## BNaO8Si3 (P2_1)
ML-DFT-r2SCAN results
bulk modulus K: 70 GPa